| compound | space group | system | method | result |
|---|---|---|---|---|
| SrCa$_2$Y$_3$Si$_{18}$Ir$_3$ | P312 | - | ML-DFT-r2SCAN | K$_0$ 102 GPa |
| Ba4Nb2WO12 | R3m | at 300 K | ML-DFT-r2SCAN | isotopically pure κ$_{ph}$ 2.4 W/(m·K) |
| strontium cobalt oxide Sr$_3$Co$_2$O$_6$ | C2/c | (0 0 1) face | ML-DFT-r2SCAN | surface energy 0.9 J/m² |
| Ni2Ge on AlGaN2(000-1) | - | - | ML-DFT-r2SCAN | interface energy 2.1 J/m² |